* AlSb/In0.25Al0.75As0.75Sb0.25 on GaSb(001): ML-HSE06 + spin-orbit coupling (remark: this method failed a lab check) hole barrier from the first layer into the second 0.2 eV
* interface of Zn0.25Mg0.75Se0.75Te0.25 with indium arsenide, pseudomorphic on GaSb(001): ML-HSE06 + spin-orbit coupling (remark: this method failed a lab check) hole barrier from the first layer into the second -1.0 eV
* interface of aluminum arsenide with GaAs1−xPx (x = 0.4375), pseudomorphic on Ge(110): ML-HSE06 + spin-orbit coupling (remark: this method failed a lab check) hole barrier from the first layer into the second -0.4 eV
* interface of GaAs1−xSbx (x = 0.625) with AlxGa1−xAs (x = 0.5), pseudomorphic on InP(001): ML-HSE06 + spin-orbit coupling (remark: this method failed a lab check) hole barrier from the first layer into the second 0.6 eV
* interface of In0.125Ga0.875As0.25Sb0.75 with GaAs1−xSbx (x = 0.5625), pseudomorphic on InAs0.75P0.25(001): ML-HSE06 + spin-orbit coupling (remark: this method failed a lab check) hole barrier from the first layer into the second 0.1 eV
* interface of AlAs0.0625P0.1875Sb0.75 with In0.8125Al0.0625Ga0.125As, pseudomorphic on GaSb(110): ML-HSE06 + spin-orbit coupling (remark: this method failed a lab check) hole barrier from the first layer into the second 0.1 eV
* interface of gallium antimonide with AlAs0.125P0.375Sb0.5, pseudomorphic on GaSb(001): ML-HSE06 + spin-orbit coupling (remark: this method failed a lab check) hole barrier from the first layer into the second 0.6 eV
* interface of gallium nitride with InxGa1−xN (x = 0.1875), pseudomorphic on AlN(10−10): ML-HSE06 + spin-orbit coupling (remark: this method failed a lab check) hole barrier from the first layer into the second -0.3 eV
* interface of InxGa1−xAs (x = 0.8125) with AlAs1−xPx (x = 0.875), pseudomorphic on GaSb(001): ML-HSE06 + spin-orbit coupling (remark: this method failed a lab check) hole barrier from the first layer into the second 0.4 eV
* interface of MgS1−xTex (x = 0.4375) with In0.75Ga0.25As0.875P0.125, pseudomorphic on InAs(110): ML-HSE06 + spin-orbit coupling (remark: this method failed a lab check) hole barrier from the first layer into the second -1.0 eV
* interface of InxGa1−xAs (x = 0.875) with GaAs1−xSbx (x = 0.3125), pseudomorphic on AlAs(001): ML-HSE06 + spin-orbit coupling (remark: this method failed a lab check) hole barrier from the first layer into the second -0.2 eV
* interface of In0.8125Ga0.1875As0.6875P0.3125 with InAs1−xPx (x = 0.75), pseudomorphic on InP(110): ML-HSE06 + spin-orbit coupling (remark: this method failed a lab check) hole barrier from the first layer into the second 0.2 eV
* interface of ZnxCd1−xSe (x = 0.375) with GaAs1−xSbx (x = 0.8125), pseudomorphic on In0.75Al0.25As(001): ML-HSE06 + spin-orbit coupling (remark: this method failed a lab check) hole barrier from the first layer into the second -1.4 eV
* interface of In0.75Al0.1875Ga0.0625P with InxAl1−xAs (x = 0.125), pseudomorphic on GaAs(001): ML-HSE06 + spin-orbit coupling (remark: this method failed a lab check) hole barrier from the first layer into the second -0.1 eV
* interface of In0.75Al0.25As0.625Sb0.375 with aluminum antimonide, pseudomorphic on InAs(001): ML-HSE06 + spin-orbit coupling (remark: this method failed a lab check) hole barrier from the first layer into the second 0.0 eV
* AlAs/In0.625Ga0.375P on InP(110): ML-HSE06 + spin-orbit coupling (remark: this method failed a lab check) hole barrier from the first layer into the second -0.1 eV
* interface of In0.375Ga0.625As0.125Sb0.875 with InP1−xSbx (x = 0.4375), pseudomorphic on HgTe(110): ML-HSE06 + spin-orbit coupling (remark: this method failed a lab check) hole barrier from the first layer into the second 0.3 eV
* GaAs0.625P0.375/Al0.5Ga0.5As0.8125Sb0.1875 on Ge(110): ML-HSE06 + spin-orbit coupling (remark: this method failed a lab check) hole barrier from the first layer into the second -0.2 eV
* interface of Cd0.25Mg0.75S0.375Se0.3125Te0.3125 with InAs1−xPx (x = 0.875), pseudomorphic on InAs0.625P0.375(110): ML-HSE06 + spin-orbit coupling (remark: this method failed a lab check) hole barrier from the first layer into the second -0.7 eV
* interface of gallium antimonide with In0.625Ga0.375As0.625Sb0.375, pseudomorphic on InP(110): ML-HSE06 + spin-orbit coupling (remark: this method failed a lab check) hole barrier from the first layer into the second 0.3 eV
* interface of GaAs1−xSbx (x = 0.9375) with Al0.3125Ga0.6875P0.6875Sb0.3125, pseudomorphic on GaAs(001): ML-HSE06 + spin-orbit coupling (remark: this method failed a lab check) hole barrier from the first layer into the second 1.0 eV
* interface of InxGa1−xN (x = 0.0625) with InxGa1−xN (x = 0.1875), pseudomorphic on GaN(0001): ML-HSE06 + spin-orbit coupling (remark: this method failed a lab check) hole barrier from the first layer into the second -0.2 eV
* interface of ZnxCd1−xSe (x = 0.375) with GaAs1−xSbx (x = 0.625), pseudomorphic on In0.3125Al0.6875Sb(110): ML-HSE06 + spin-orbit coupling (remark: this method failed a lab check) hole barrier from the first layer into the second -1.2 eV
* InP/In0.3125Ga0.6875As0.9375Sb0.0625 on Zn0.375Cd0.625Se(001): ML-HSE06 + spin-orbit coupling (remark: this method failed a lab check) hole barrier from the first layer into the second -0.6 eV
* In0.375Al0.625As0.6875Sb0.3125/In0.1875Al0.8125As on In0.0625Al0.4375Ga0.5As0.5Sb0.5(001): ML-HSE06 + spin-orbit coupling (remark: this method failed a lab check) hole barrier from the first layer into the second 0.4 eV
* interface of Al0.6875Ga0.3125As0.1875Sb0.8125 with AlxGa1−xAs (x = 0.25), pseudomorphic on InP(110): ML-HSE06 + spin-orbit coupling (remark: this method failed a lab check) hole barrier from the first layer into the second 0.5 eV
* interface of AlxGa1−xAs (x = 0.9375) with AlAs1−xPx (x = 0.1875), pseudomorphic on Al0.0625Ga0.9375As(001): ML-HSE06 + spin-orbit coupling (remark: this method failed a lab check) hole barrier from the first layer into the second 0.1 eV
* interface of ZnxCd1−xSe (x = 0.1875) with InxGa1−xP (x = 0.9375), pseudomorphic on InP(001): ML-HSE06 + spin-orbit coupling (remark: this method failed a lab check) hole barrier from the first layer into the second -0.3 eV
* interface of InxGa1−xAs (x = 0.5) with Al0.6875Ga0.3125As0.625Sb0.375, pseudomorphic on Ge(110): ML-HSE06 + spin-orbit coupling (remark: this method failed a lab check) hole barrier from the first layer into the second 0.0 eV
* interface of Si1−xGex (x = 0.125) with Si1−xGex (x = 0.40625), pseudomorphic on Si0.25Ge0.75(001): ML-HSE06 + spin-orbit coupling (remark: this method failed a lab check) hole barrier from the first layer into the second -0.1 eV
* GaAs/Al0.0625Ga0.9375Sb on AlSb(001): ML-HSE06 + spin-orbit coupling (remark: this method failed a lab check) hole barrier from the first layer into the second -0.2 eV
* interface of InxGa1−xAs (x = 0.3125) with AlAs1−xSbx (x = 0.0625), pseudomorphic on In0.5625Ga0.4375P(001): ML-HSE06 + spin-orbit coupling (remark: this method failed a lab check) hole barrier from the first layer into the second 0.5 eV